Surrogate-model predictions for materials that may not exist (not simulated directly).

crystal; symmetry; theory; result
monoclinic PuCu2Tl2S4; C2/m, monoclinic; ML-r2SCAN meta-GGA; total infrared intensity 2681 km/mol
tetragonal ZnSc5; P4/mmm, tetragonal; ML-r2SCAN meta-GGA; Debye temperature 378 K